Tb3Np5Ge2Se7 (space group P-3m1); ML-r2SCAN+rVV10; transverse sound velocity: 2.2 km/s